Estimates for ideal, clean interfaces

At the ML-r2SCAN+rVV10 level, Nb₂C(100) grown on Ca₂Sn(001) (remark: this method failed a lab check: work of separation) shows a work of separation per unit area of 1.9 J m⁻². According to ML-r2SCAN+rVV10, CeO₂(110) grown on LaTaO₄(100) has a work of separation per unit area of 2.3 J m⁻².